A fitted model's guesses for real and hypothetical materials:

- CeSc (No. 63), (021) slab: ML-r2SCAN meta-GGA work function 3.09 eV
- Ca3Rh4 (R-3), (10-11) surface: ML-r2SCAN meta-GGA work function 2.68 eV
- Nb₅N₂ (No. 166), (101̄4) slab: ML-r2SCAN+rVV10 work function 3.67 eV
- MoPt₈ (No. 139), (100) slab: ML-r2SCAN meta-GGA work function 5.21 eV
- Ir₂TiGa (No. 225), (100) slab: ML-r2SCAN meta-GGA work function 4.31 eV
- Ta₄NbN₄ (No. 87), (310) slab: ML-r2SCAN meta-GGA work function 3.12 eV
- SrRh2Ga3 (Cmcm), (010) surface: ML-r2SCAN meta-GGA work function 3.40 eV
- NbCu₂Si (No. 63), (041) slab: ML-DFT (PBEsol) work function 4.58 eV